Rough figures, taken from calculations and perturbed at random.

Result for Sc substituting for Al, Ga or In at the In₀.₅Al₀.₅P/In₀.₅Ga₀.₅P(001) interface (1.55 × 10¹⁴ atoms per square centimeter), approximate HSE06 level, partition energy E_part (in In₀.₅Al₀.₅P − in In₀.₅Ga₀.₅P): about 0.00 eV.
System: Sc in place of Ga or In at the interface of In0.5Ga0.5P on GaAs(001) (1.56×10¹⁴ per cm²); functional: approximate HSE06; shift of the VBO and CBO (In₀.₅Ga₀.₅P − GaAs): -0.01 eV.
Modelling P63mc CdSe(10-10) on C2/c SrSiO3(10-1) with approximate r²SCAN+rVV10 with HSE06 band edges, one finds that the hole barrier from CdSe into SrSiO₃ is about 2.74 eV.
Approximate r²SCAN+rVV10 | I4/mmm ZrH2(101) on I4/mmm Sr3Ti2O7(001) (remark: this method failed a lab check: work of separation) | interfacial work of separation | about 1.06 J m-2
In this work, the p-SBH for a ScSi contact on Si(100), with interfacial Er (remark: this method failed its lab check; 4f levels left out) at the approximate r²SCAN with HSE06 band edges level is about 0.77 eV.
In this work, the p-SBH for V₆C₅(0001) (P3₁12) on a ZnTe(111)B (F4̄3m) substrate (remark: this method failed a lab check: a barrier's change between two metals on one substrate) at the approximate r²SCAN+rVV10 with HSE06 band edges level is 1.34 eV.
Approximate r2SCAN | the indium vacancy neighboring substitutional zinc on the indium site in bixbyite In₂O₃ | metastable trap level Et − Ev (3−/2−) | 1.55 eV
Modelling C in place of Ge or Si at the interface of Si0.5Ge0.5 on Si(110) (1.19×10¹⁴ per cm²) (remark: the alloy is an ordered stand-in) with approximate HSE06, one finds that the energy to transfer the dopant from the Si₀.₅Ge₀.₅ interior to the interface is -0.11 eV.
